Cu2MgGeTe4 [I-42m], at 300 K by ML-r2SCAN -> lattice thermal conductivity in 100 nm grains 3.02 W/(m K)